ML-DFT-r2SCAN predicts that LiAl(SeO4)2 (space group #81) has a hole mass of 10.2 m_e.
ML-DFT-r2SCAN gives the tungsten iron arsenide W2Fe2As (space group #194) an estimated band gap of 0.00 eV.
ML-r2SCAN with HSE06 band edges gives a Ce dopant on a Na site in KNaTeF6 (space group #149) (remark: further charges may be stable) a transition level above valence band (0/-1) of 4.44 eV.
ML-DFT-r2SCAN predicts that Ba2B8Pt9Au3 (space group #164) has a bulk modulus of 139 GPa.
ML-DFT-r2SCAN gives CsTiSnSbO6 (space group #2) a shear modulus of 16.4 GPa.
ML-r2SCAN+rVV10 with HSE06 band edges gives Im-3m V(100) on Pbca PdSe2(001) (remark: this method failed a lab check) an electron barrier of 0.39 eV.
ML-DFT-r2SCAN predicts that the (010) surface plane of Cu2CdSiS4 (space group #31) has an ionization energy of 5.28 eV.
ML-DFT-r2SCAN predicts that the (010) surface of NaAg7Rh8S16 (space group Cm) (from the bulk band edges) has an ionization energy of 5.42 eV.
an ML model of a dielectric-dependent hybrid with spin–orbit coupling predicts that β-Al1.5Ga0.5O3/β-Al1.25In0.25Ga0.5O3 on β-AlGaO3(010) (remark: this method failed a lab check) has a hole barrier from the first layer into the second of -0.01 eV.
ML-DFT-r2SCAN predicts that the (100) surface plane of calcium scandium telluride CaSc2Te4 (space group #12) (from the bulk band edges) has an ionization energy of 3.51 eV.
an ML model of a learned potential predicts that melt-quenched amorphous Si0.67Y0.33Ox has a density of 3.21 g/cm³.
ML-r2SCAN+rVV10 gives LiBr(110) (Fm-3m)/SrAs(10-10) (P-62m) (remark: this method failed a lab check) a work of separation of 0.78 J/m².
ML-DFT-r2SCAN predicts that the (211) surface plane of Ti-Co compound TiCo3 (space group #221) has a surface energy of 2.57 J/m2.
ML-r2SCAN+rVV10 gives the (20-1) surface plane of GeAs2Se4 (space group #12) an ionization energy of 4.99 eV.
ML-DFT-HSE06 gives melt-quenched amorphous Si0.93La0.07Ox (remark: a learned potential made the glass) an estimated gap with tail states of 6.16 eV.
ML-r2SCAN+rVV10 gives Cr3C(010) (Pnma)/Ti3O(0001) (P-31c) (remark: this method failed a lab check) a work of separation of 5.68 J/m².